| Formula | Symmetry | System | Theory | Remark | Result |
|---|---|---|---|---|---|
| ordered Zr0.75Ti0.25C | R-3m | - | ML-DFT-r2SCAN | without LO-TO splitting | highest Γ-point phonon frequency 681 cm^-1 |
| C14H11KO4 | P2_1 | temperature: 300 | ML-r²SCAN+rVV10 | - | isotopically pure average lattice thermal conductivity at 300 K (r2SCAN, BTE) 1.06 W m⁻¹ K⁻¹ |
| Ta0.54N0.46 glass | - | - | ML-DFT-r2SCAN | a learned potential made the glass; the modulus is about 15% above a fully relaxed glass's | Young's modulus of elasticity 229 GPa |
| Na(100) (Im-3m) on top of NiSb(10-10) (P6_3/mmc) | - | - | ML-r²SCAN+rVV10 | this method failed a lab check | W_sep 1.24 J m⁻² |
| Mo4RhB4 | P-4m2 | (112)-oriented surface | an ML model of the study of adsorption in HSE06+D4 (starting from r²SCAN's structures) | - | ΔE_H* (HSE06+D4) -0.90 eV |
| monolayer HfSe2 supported on PtTe | - | - | ML-r²SCAN+rVV10 | - | unrelaxed W_sep 0.29 J m⁻² |
| P63/mmc Co(0001) on P42/mmc PtS(101) | - | - | ML-r²SCAN+rVV10 with HSE06 band edges | this method failed a lab check | E_c − E_F at the interface 0.74 eV |
| Pd(001)/YTaO4(−111) stack | - | - | ML-r²SCAN+rVV10 with HSE06 band edges | - | E_c − E_F at the interface 2.40 eV |
| BaCaIn3SnGeTe5 | P4mm | - | ML-r²SCAN+rVV10 | - | bulk modulus B_0 39.1 GPa |
| silicon magnesium oxynitride glass (Si0.61Mg0.39O1.131N0.319) | - | - | an ML model of a learned potential | - | density 2.68 g/cc |
| Zn8TeSe7 | F-43m | Co on Zn's site | ML-DFT-HSE06 | further charges may be stable | (0/−) acceptor level above the valence band 2.02 eV |
| KNa2AsO4 | P2_1/m | - | ML-G0W0 with spin-orbit coupling | - | predicted electronic band gap 7.09 eV |